Estimates, from a fitted model

# ML-estimated elastic stiffness constant C44 [GPa]; ML-estimated enthalpy of formation [eV atom⁻¹]
MgZnNi2: 86 -0.24
potassium lithium chromium oxide (K3LiCr2O8): 13.3 -2.08
V-Ti compound V0.11Ti0.89: 47.2 0.00
Mn2Ga2O7: 89 -2.00
Au-Zr compound Au0.88Zr0.12: 42.0 -0.28
europium palladium selenide (EuPdSe3): 22.2 -1.12
cesium europium fluoride (CsEu3F10): 23.7 -3.94
Se0.91Te0.09: 19.9 0.01
R-3 C2NiO6Sr: 36.9 -1.99
YB4.9895Al0.8805: 37.8 -0.47
Ga-Pd-Pt compound GaPd2Pt: 82 -0.50
lutetium aluminum nickel silicide (LuAl2Ni2Si): 81 -0.72
La0.3Zr0.7: 22.1 -0.04
P6/mmm La0.981Te0.08O1.92: 57 -3.45
InAsO4: 51 -1.69
Mo3Sb4.97Te2.03: 75 -0.19